According to ML-r²SCAN+U, Ca2NbCoO6 (space group P-1) has an energy separation to the next valence band of the same spin of 0.013 eV. At the ML-DFT (r2SCAN) level, Ca2Eu4B3I3N6 (space group P2_1/c) shows an energy separation to the next valence band of the same spin of 0.000 eV. According to ML-r²SCAN+U+rVV10, TlMnSnCl6 (space group P312) has an energy separation to the next valence band of the same spin of 0.528 eV. According to ML-r²SCAN+U+rVV10, V3TeCl7 (space group Cm) has an energy separation to the next valence band of the same spin of 0.029 eV.